ML-DFT (r2SCAN) predicts that monoclinic LaAcS₄O₁₁ [C2/m] (T = 300 K) has a κ_ph with boundary scattering for 100 nm grains of 1.11 W/mK.
ML-r2SCAN+U gives rhombohedral WMo₆Tc₂Se₁₈ [R-3m] (T = 300 K) a κ_ph with boundary scattering for 100 nm grains of 9.5 W/mK.
ML-DFT (r2SCAN) gives InGa2ScS6 [C2/c] (at 300 K) a κ_ph with boundary scattering for 100 nm grains of 1.44 W/mK.
ML-r2SCAN+U predicts that monoclinic CoNaF₄ [P2₁/c] (T = 300 K) has a κ_ph with boundary scattering for 100 nm grains of 1.84 W/mK.
ML-r2SCAN+rVV10 gives rhombohedral Er₂K₃Br₉ [R-3c] (T = 300 K) a κ_ph with boundary scattering for 100 nm grains of 0.330 W/mK.
ML-DFT (r2SCAN) predicts that tetragonal SrBaSi [P4/nmm] (T = 300 K) has a κ_ph with boundary scattering for 100 nm grains of 1.23 W/mK.
ML-r2SCAN+U gives orthorhombic GdFeSr₂O₅ [Cmc2₁] (T = 300 K) a κ_ph with boundary scattering for 100 nm grains of 2.48 W/mK.
ML-DFT (r2SCAN) predicts that orthorhombic Y₈Se₃S₉ [Pnma] (T = 300 K) has a κ_ph with boundary scattering for 100 nm grains of 1.55 W/mK.